β-Al0.25In0.5Ga1.25O3/β-AlxIn1−xGaO3 (x = 0.75) heterojunction on β-Al0.5Ga1.5O3(010) by an ML model of a dielectric-dependent hybrid with spin–orbit coupling (remark: this method failed a lab check) => band offset VBM(β-Al0.25In0.5Ga1.25O3) − VBM(β-Al0.75In0.25GaO3) 0.15 eV
LaAlxSc1−xO3 (x = 0.5)/KTaO3 heterojunction on NaTa0.5Nb0.5O3(001) by an ML model of a dielectric-dependent hybrid with spin–orbit coupling (remark: this method failed a lab check) => band offset VBM(LaAl0.5Sc0.5O3) − VBM(KTaO3) 0.19 eV
NaTaO3/BiAlO3 heterojunction on SrTiO3(001) by an ML model of a dielectric-dependent hybrid with spin–orbit coupling (remark: this method failed a lab check) => band offset VBM(NaTaO3) − VBM(BiAlO3) -0.86 eV
LaInO3/CaHf0.75Ge0.25O3 on BiScO3(001) by an ML model of a dielectric-dependent hybrid with spin–orbit coupling (remark: this method failed a lab check) => band offset VBM(LaInO3) − VBM(CaHf0.75Ge0.25O3) 0.63 eV
SrGeO3/NaNbO3 heterojunction on SrTiO3(001) by an ML model of a dielectric-dependent hybrid with spin–orbit coupling (remark: this method failed a lab check) => band offset VBM(SrGeO3) − VBM(NaNbO3) 0.27 eV
β-(AlxGa1−x)2O3 (x = 0.25)/β-(AlxGa1−x)2O3 (x = 0.625) heterojunction on β-Ga2O3(−201) by an ML model of a dielectric-dependent hybrid with spin–orbit coupling (remark: this method failed a lab check) => band offset VBM(β-Al0.5Ga1.5O3) − VBM(β-Al1.25Ga0.75O3) 0.25 eV
LaxY1−xScO3 (x = 0.5)/BaTiO3 heterojunction on AgNbO3(001) by an ML model of a dielectric-dependent hybrid with spin–orbit coupling (remark: this method failed a lab check) => band offset VBM(La0.5Y0.5ScO3) − VBM(BaTiO3) -0.24 eV
β-(AlxGa1−x)2O3 (x = 0.625)/β-Al0.5In0.25Ga1.25O3 heterojunction on β-Al1.5Ga0.5O3(−201) by an ML model of a dielectric-dependent hybrid with spin–orbit coupling (remark: this method failed a lab check) => band offset VBM(β-Al1.25Ga0.75O3) − VBM(β-Al0.5In0.25Ga1.25O3) -0.53 eV
LaAlxY1−xO3 (x = 0.25)/LaScO3 heterojunction on BaZrO3(001) by an ML model of a dielectric-dependent hybrid with spin–orbit coupling (remark: this method failed a lab check) => band offset VBM(LaAl0.25Y0.75O3) − VBM(LaScO3) -0.02 eV
Y0.5Bi0.5ScO3/LaScO3 on K0.5Ag0.5NbO3(001) by an ML model of a dielectric-dependent hybrid with spin–orbit coupling (remark: this method failed a lab check) => band offset VBM(Y0.5Bi0.5ScO3) − VBM(LaScO3) 0.92 eV
BaTiO3/PbSnO3 heterojunction on BaSn0.5Ge0.5O3(001) by an ML model of a dielectric-dependent hybrid with spin–orbit coupling (remark: this method failed a lab check) => band offset VBM(BaTiO3) − VBM(PbSnO3) -0.23 eV
LaScO3/CaZrxSn1−xO3 (x = 0.75) heterojunction on KNbO3(001) by an ML model of a dielectric-dependent hybrid with spin–orbit coupling (remark: this method failed a lab check) => band offset VBM(LaScO3) − VBM(CaZr0.75Sn0.25O3) 0.61 eV
SrZrO3/SrSnO3 heterojunction on KTaO3(001) by an ML model of a dielectric-dependent hybrid with spin–orbit coupling (remark: this method failed a lab check) => band offset VBM(SrZrO3) − VBM(SrSnO3) 0.21 eV
SrHfO3/YLuO3 heterojunction on Ba0.5Ca0.5HfO3(001) by an ML model of a dielectric-dependent hybrid with spin–orbit coupling (remark: this method failed a lab check) => band offset VBM(SrHfO3) − VBM(YLuO3) -0.91 eV
β-Al0.25In0.25Ga1.5O3/β-AlGaO3 heterojunction on β-Al0.5Ga1.5O3(010) by an ML model of a dielectric-dependent hybrid with spin–orbit coupling (remark: this method failed a lab check) => band offset VBM(β-Al0.25In0.25Ga1.5O3) − VBM(β-AlGaO3) 0.04 eV
BaHfxTi1−xO3 (x = 0.75)/LaScxIn1−xO3 (x = 0.25) heterojunction on BaHf0.75Ti0.25O3(001) by an ML model of a dielectric-dependent hybrid with spin–orbit coupling (remark: this method failed a lab check) => band offset VBM(BaHf0.75Ti0.25O3) − VBM(LaSc0.25In0.75O3) -0.17 eV